As4Se3 [Cmcm] by ML-r2SCAN -> density 4.64 g/cm³
Ti6GaFe8O24 [P1] by ML-r2SCAN+U -> density 4.83 g/cm³
SrRh2Nb2 [P4/nmm] by ML-r2SCAN+rVV10 -> density 7.80 g/cm³
BrCl2CsTl2 [Cm] by ML-r2SCAN+rVV10 -> density 5.27 g/cm³